ML estimates for real and hypothetical materials:

When the Ca₀.₅Sr₀.₅TiO₃/Ba₀.₅Pb₀.₅Zr₀.₅Ge₀.₅O₃ heterojunction, strained to LaAlO₃ (001) is calculated with an ML model of a dielectric-dependent hybrid+SOC (remark: this method failed a lab check), the conduction band offset (second layer relative to the first layer) is 1.05 eV.
When the β-Ga₀.₅Al₁.₅O₃/β-AlGaO₃ heterojunction, strained to β-Al₁.₂₅Ga₀.₇₅O₃ (010) is calculated with an ML model of a dielectric-dependent hybrid+SOC (remark: this method failed a lab check), the conduction band offset (second layer relative to the first layer) is -0.42 eV.
When AgTaO3/YScO3 on KTaO3(001) is calculated with an ML model of a dielectric-dependent hybrid+SOC (remark: this method failed a lab check), the conduction band offset (second layer relative to the first layer) is 2.78 eV.
We ran an ML model of a dielectric-dependent hybrid+SOC on Ba0.5Pb0.5Sn0.75Ti0.25O3/SrSnO3 on LaInO3(001) (remark: this method failed a lab check) and found that its conduction band offset (second layer relative to the first layer) is -0.67 eV.
When the BaGe₀.₅Ti₀.₅O₃/Na₀.₅K₀.₅NbO₃ heterojunction, strained to PrScO₃ (001) is calculated with an ML model of a dielectric-dependent hybrid+SOC (remark: this method failed a lab check), the conduction band offset (second layer relative to the first layer) is -1.17 eV.
When the LaY₀.₂₅Lu₀.₇₅O₃/Y₀.₅La₀.₅ScO₃ heterojunction, strained to CaHfO₃ (001) is calculated with an ML model of a dielectric-dependent hybrid+SOC (remark: this method failed a lab check), the conduction band offset (second layer relative to the first layer) is -0.60 eV.
We ran an ML model of a dielectric-dependent hybrid+SOC on Sr0.5Ca0.5HfO3/KTa0.25Nb0.75O3 on PbZr0.5Hf0.5O3(001) (remark: this method failed a lab check) and found that its conduction band offset (second layer relative to the first layer) is -2.98 eV.
We ran an ML model of a dielectric-dependent hybrid+SOC on the Ba₀.₅Pb₀.₅Zr₀.₂₅Hf₀.₇₅O₃/La₀.₅Bi₀.₅Al₀.₅Ga₀.₅O₃ heterojunction, strained to SrHfO₃ (001) (remark: this method failed a lab check) and found that its conduction band offset (second layer relative to the first layer) is -0.56 eV.
When the PbTiO₃/Ag₀.₅K₀.₅TaO₃ heterojunction, strained to Ca₀.₅Pb₀.₅Sn₀.₅Ti₀.₅O₃ (001) is calculated with an ML model of a dielectric-dependent hybrid+SOC (remark: this method failed a lab check), the conduction band offset (second layer relative to the first layer) is 0.26 eV.
We ran an ML model of a dielectric-dependent hybrid+SOC on the SrGe₀.₇₅Hf₀.₂₅O₃/PbSnO₃ heterojunction, strained to SrTiO₃ (001) (remark: this method failed a lab check) and found that its conduction band offset (second layer relative to the first layer) is -0.76 eV.
We ran an ML model of a dielectric-dependent hybrid+SOC on the LaInO₃/AgTaO₃ heterojunction, strained to PrScO₃ (001) (remark: this method failed a lab check) and found that its conduction band offset (second layer relative to the first layer) is -1.29 eV.
When the LaScO₃/LaGaO₃ heterojunction, strained to SrTiO₃ (001) is calculated with an ML model of a dielectric-dependent hybrid+SOC (remark: this method failed a lab check), the conduction band offset (second layer relative to the first layer) is -0.62 eV.
When the La₀.₅Bi₀.₅Al₀.₂₅Sc₀.₇₅O₃/CaZrO₃ heterojunction, strained to SrTiO₃ (001) is calculated with an ML model of a dielectric-dependent hybrid+SOC (remark: this method failed a lab check), the conduction band offset (second layer relative to the first layer) is 1.29 eV.
When the PbSnO₃/AgSb₀.₂₅Nb₀.₇₅O₃ heterojunction, strained to BiScO₃ (001) is calculated with an ML model of a dielectric-dependent hybrid+SOC (remark: this method failed a lab check), the conduction band offset (second layer relative to the first layer) is -0.56 eV.
When β-In0.25Ga1.75O3/β-AlIn0.25Ga0.75O3 on β-Al0.5Ga1.5O3(−201) is calculated with an ML model of a dielectric-dependent hybrid+SOC (remark: this method failed a lab check), the conduction band offset (second layer relative to the first layer) is 0.68 eV.
When the LaScO₃/La₀.₅Bi₀.₅In₀.₅Y₀.₅O₃ heterojunction, strained to Ba₀.₅Sr₀.₅HfO₃ (001) is calculated with an ML model of a dielectric-dependent hybrid+SOC (remark: this method failed a lab check), the conduction band offset (second layer relative to the first layer) is -1.20 eV.
When the LaYO₃/BiLuO₃ heterojunction, strained to BiIn₀.₅Y₀.₅O₃ (001) is calculated with an ML model of a dielectric-dependent hybrid+SOC (remark: this method failed a lab check), the conduction band offset (second layer relative to the first layer) is -2.55 eV.
We ran an ML model of a dielectric-dependent hybrid+SOC on the β-Al₀.₂₅In₀.₂₅Ga₁.₅O₃/β-Ga₀.₅Al₁.₅O₃ heterojunction, strained to β-AlGaO₃ (001) (remark: this method failed a lab check) and found that its conduction band offset (second layer relative to the first layer) is 1.43 eV.
When the β-Ga₁.₅In₀.₅O₃/β-Ga₀.₇₅Al₁.₂₅O₃ heterojunction, strained to β-Al₀.₅Ga₁.₅O₃ (001) is calculated with an ML model of a dielectric-dependent hybrid+SOC (remark: this method failed a lab check), the conduction band offset (second layer relative to the first layer) is 1.52 eV.
We ran an ML model of a dielectric-dependent hybrid+SOC on the β-In₀.₅Al₁.₅O₃/β-In₀.₂₅Al₀.₇₅GaO₃ heterojunction, strained to β-AlIn₀.₂₅Ga₀.₇₅O₃ (2̄01) (remark: this method failed a lab check) and found that its conduction band offset (second layer relative to the first layer) is -0.47 eV.
When the β-Al₀.₂₅In₀.₂₅Ga₁.₅O₃/β-In₀.₅Al₁.₅O₃ heterojunction, strained to β-Ga₂O₃ (010) is calculated with an ML model of a dielectric-dependent hybrid+SOC (remark: this method failed a lab check), the conduction band offset (second layer relative to the first layer) is 0.82 eV.
We ran an ML model of a dielectric-dependent hybrid+SOC on the β-In₀.₅Al₁.₅O₃/β-Al₀.₅In₀.₂₅Ga₁.₂₅O₃ heterojunction, strained to β-Ga₂O₃ (001) (remark: this method failed a lab check) and found that its conduction band offset (second layer relative to the first layer) is -0.59 eV.
When the LaScO₃/K₀.₅Na₀.₅Ta₀.₂₅Nb₀.₇₅O₃ heterojunction, strained to BaTiO₃ (001) is calculated with an ML model of a dielectric-dependent hybrid+SOC (remark: this method failed a lab check), the conduction band offset (second layer relative to the first layer) is -3.06 eV.
We ran an ML model of a dielectric-dependent hybrid+SOC on the β-Ga₁.₅Al₀.₅O₃/β-Al₀.₇₅In₀.₅Ga₀.₇₅O₃ heterojunction, strained to β-Al₁.₂₅Ga₀.₇₅O₃ (010) (remark: this method failed a lab check) and found that its conduction band offset (second layer relative to the first layer) is -0.68 eV.
When the PbGeO₃/KTaO₃ heterojunction, strained to Ba₀.₅Pb₀.₅Zr₀.₅Sn₀.₅O₃ (001) is calculated with an ML model of a dielectric-dependent hybrid+SOC (remark: this method failed a lab check), the conduction band offset (second layer relative to the first layer) is 1.81 eV.
When BiAl0.75Ga0.25O3/KTaO3 on CaHf0.25Ti0.75O3(001) is calculated with an ML model of a dielectric-dependent hybrid+SOC (remark: this method failed a lab check), the conduction band offset (second layer relative to the first layer) is -0.03 eV.
We ran an ML model of a dielectric-dependent hybrid+SOC on SrTiO3/BiGaO3 on KTa0.5Sb0.5O3(001) (remark: this method failed a lab check) and found that its conduction band offset (second layer relative to the first layer) is 0.35 eV.
We ran an ML model of a dielectric-dependent hybrid+SOC on the β-Al₀.₇₅In₀.₅Ga₀.₇₅O₃/β-Ga₀.₅Al₁.₅O₃ heterojunction, strained to β-Ga₂O₃ (010) (remark: this method failed a lab check) and found that its conduction band offset (second layer relative to the first layer) is 1.52 eV.
When the β-Al₁.₂₅In₀.₅Ga₀.₂₅O₃/β-Ga₀.₇₅Al₁.₂₅O₃ heterojunction, strained to β-Ga₂O₃ (001) is calculated with an ML model of a dielectric-dependent hybrid+SOC (remark: this method failed a lab check), the conduction band offset (second layer relative to the first layer) is 0.63 eV.
We ran an ML model of a dielectric-dependent hybrid+SOC on BaZrO3/LaInO3 on PbSnO3(001) (remark: this method failed a lab check) and found that its conduction band offset (second layer relative to the first layer) is 0.11 eV.
We ran an ML model of a dielectric-dependent hybrid+SOC on the Sr₀.₅Pb₀.₅Hf₀.₂₅Ti₀.₇₅O₃/LaScO₃ heterojunction, strained to KNb₀.₇₅Sb₀.₂₅O₃ (001) (remark: this method failed a lab check) and found that its conduction band offset (second layer relative to the first layer) is 2.63 eV.
We ran an ML model of a dielectric-dependent hybrid+SOC on the β-Ga₁.₂₅Al₀.₇₅O₃/β-Al₀.₅In₀.₂₅Ga₁.₂₅O₃ heterojunction, strained to β-Al₁.₅In₀.₅O₃ (2̄01) (remark: this method failed a lab check) and found that its conduction band offset (second layer relative to the first layer) is -0.27 eV.